Surrogate-model predictions

## wurtzite GaN in P63mc, nearest-neighbor pair of a nitrogen atom at an interstitial site and carbon in place of one nitrogen atom
ML-HSE06 results
binding energy (positive if they attract) (between neutral defects): 2.59 eV

## α-Al2O3, O vacancy paired with a Cu interstitial
ML-predicted HSE06 results
defect-pair binding energy for v_O(-2) + Cu_i(-1) → v_O–Cu_i(-3): 2.46 eV

## ZB GaAs, Si on the Ga sublattice directly beside Se at a site normally held by As
ML-estimated HSE06 results
binding energy for E_F pinned at the conduction band's bottom: -0.1 eV

## rutile SnO2, interstitial Cu next to interstitial Li
ML-estimated HSE06 results
energy released by the reaction Cu_i(+1) + Li_i(+1) + 2 e⁻ → Cu_i–Li_i(0): -0.08 eV